Values estimated by a neural network for real and hypothetical materials (not calculations):

an ML model of a dielectric-dependent hybrid + SOC run on CaSnO3/SrZr0.5Sn0.5O3 on a (001) SrTiO3 substrate (remark: this method failed a lab check) finished: band offset CBM(SrZr0.5Sn0.5O3) − CBM(CaSnO3) = 1.93 eV
an ML model of a dielectric-dependent hybrid + SOC run on β-Al0.75In0.5Ga0.75O3/β-Al0.25In0.5Ga1.25O3 on a (010) β-Ga2O3 substrate (remark: this method failed a lab check) finished: band offset CBM(β-Al0.25In0.5Ga1.25O3) − CBM(β-Al0.75In0.5Ga0.75O3) = -0.27 eV
an ML model of a dielectric-dependent hybrid + SOC run on NaSbO3/BiAl0.25Sc0.75O3 on KTaO3(001) (remark: this method failed a lab check) finished: band offset CBM(BiAl0.25Sc0.75O3) − CBM(NaSbO3) = 1.98 eV
an ML model of a dielectric-dependent hybrid + SOC run on BiScO3/LaGa0.75In0.25O3 on a (001) GdScO3 substrate (remark: this method failed a lab check) finished: band offset CBM(LaGa0.75In0.25O3) − CBM(BiScO3) = 0.98 eV
an ML model of a dielectric-dependent hybrid + SOC run on KNb0.5Sb0.5O3/LaGaO3 on a (001) CaTiO3 substrate (remark: this method failed a lab check) finished: band offset CBM(LaGaO3) − CBM(KNb0.5Sb0.5O3) = 1.18 eV
an ML model of a dielectric-dependent hybrid + SOC run on AgNbO3/PbZrO3 on a (001) KTaO3 substrate (remark: this method failed a lab check) finished: band offset CBM(PbZrO3) − CBM(AgNbO3) = 0.97 eV
an ML model of a dielectric-dependent hybrid + SOC run on BaTiO3/LaGa0.25Sc0.75O3 on a (001) KSbO3 substrate (remark: this method failed a lab check) finished: band offset CBM(LaGa0.25Sc0.75O3) − CBM(BaTiO3) = 2.93 eV
an ML model of a dielectric-dependent hybrid + SOC run on PbHf0.25Ti0.75O3/BaSnO3 on SrZr0.5Hf0.5O3(001) (remark: this method failed a lab check) finished: band offset CBM(BaSnO3) − CBM(PbHf0.25Ti0.75O3) = -0.64 eV
an ML model of a dielectric-dependent hybrid + SOC run on SrSnO3/K0.5Ag0.5NbO3 on a (001) LaAlO3 substrate (remark: this method failed a lab check) finished: band offset CBM(K0.5Ag0.5NbO3) − CBM(SrSnO3) = -1.22 eV
an ML model of a dielectric-dependent hybrid + SOC run on SrSnO3/NaTaO3 on a (001) NaSbO3 substrate (remark: this method failed a lab check) finished: band offset CBM(NaTaO3) − CBM(SrSnO3) = -0.10 eV
an ML model of a dielectric-dependent hybrid + SOC run on LaAl0.75Sc0.25O3/AgTaO3 on a (001) YGa0.75Lu0.25O3 substrate (remark: this method failed a lab check) finished: band offset CBM(AgTaO3) − CBM(LaAl0.75Sc0.25O3) = -2.21 eV
an ML model of a dielectric-dependent hybrid + SOC run on Sr0.5Pb0.5TiO3/PbTiO3 on a (001) LiNbO3 substrate (remark: this method failed a lab check) finished: band offset CBM(PbTiO3) − CBM(Sr0.5Pb0.5TiO3) = -0.12 eV
an ML model of a dielectric-dependent hybrid + SOC run on PbSnO3/Ba0.5Sr0.5Zr0.75Sn0.25O3 on a (001) NaTa0.25Sb0.75O3 substrate (remark: this method failed a lab check) finished: band offset CBM(Ba0.5Sr0.5Zr0.75Sn0.25O3) − CBM(PbSnO3) = 1.88 eV
an ML model of a dielectric-dependent hybrid + SOC run on PbSnO3/BaTi0.25Ge0.75O3 on a (001) SrZr0.25Sn0.75O3 substrate (remark: this method failed a lab check) finished: band offset CBM(BaTi0.25Ge0.75O3) − CBM(PbSnO3) = -0.55 eV
an ML model of a dielectric-dependent hybrid + SOC run on NaTaO3/Sr0.5Pb0.5TiO3 on a (001) NaSbO3 substrate (remark: this method failed a lab check) finished: band offset CBM(Sr0.5Pb0.5TiO3) − CBM(NaTaO3) = -0.43 eV
an ML model of a dielectric-dependent hybrid + SOC run on PbZr0.25Ti0.75O3/NaNb0.75Sb0.25O3 on a (001) NaNbO3 substrate (remark: this method failed a lab check) finished: band offset CBM(NaNb0.75Sb0.25O3) − CBM(PbZr0.25Ti0.75O3) = -0.02 eV
an ML model of a dielectric-dependent hybrid + SOC run on CaZrO3/K0.5Na0.5TaO3 on a (001) K0.5Ag0.5TaO3 substrate (remark: this method failed a lab check) finished: band offset CBM(K0.5Na0.5TaO3) − CBM(CaZrO3) = -2.03 eV
an ML model of a dielectric-dependent hybrid + SOC run on YAl0.5Sc0.5O3/Ba0.5Sr0.5HfO3 on a (001) SrTiO3 substrate (remark: this method failed a lab check) finished: band offset CBM(Ba0.5Sr0.5HfO3) − CBM(YAl0.5Sc0.5O3) = -1.25 eV
an ML model of a dielectric-dependent hybrid + SOC run on Ba0.5Ca0.5SnO3/BaSnO3 on a (001) NdScO3 substrate (remark: this method failed a lab check) finished: band offset CBM(BaSnO3) − CBM(Ba0.5Ca0.5SnO3) = -0.47 eV
an ML model of a dielectric-dependent hybrid + SOC run on La0.5Y0.5ScO3/CaZrO3 on a (001) PbHf0.5Ti0.5O3 substrate (remark: this method failed a lab check) finished: band offset CBM(CaZrO3) − CBM(La0.5Y0.5ScO3) = -0.69 eV
an ML model of a dielectric-dependent hybrid + SOC run on Sr0.5Pb0.5SnO3/PbZr0.5Hf0.5O3 on a (001) LaScO3 substrate (remark: this method failed a lab check) finished: band offset CBM(PbZr0.5Hf0.5O3) − CBM(Sr0.5Pb0.5SnO3) = 0.31 eV
an ML model of a dielectric-dependent hybrid + SOC run on PbHfO3/KNbO3 on Ba0.5Pb0.5SnO3(001) (remark: this method failed a lab check) finished: band offset CBM(KNbO3) − CBM(PbHfO3) = -1.17 eV
an ML model of a dielectric-dependent hybrid + SOC run on SrSnO3/K0.5Na0.5SbO3 on KTaO3(001) (remark: this method failed a lab check) finished: band offset CBM(K0.5Na0.5SbO3) − CBM(SrSnO3) = -2.48 eV
an ML model of a dielectric-dependent hybrid + SOC run on PbSnO3/AgNbO3 on SrSnO3(001) (remark: this method failed a lab check) finished: band offset CBM(AgNbO3) − CBM(PbSnO3) = -0.60 eV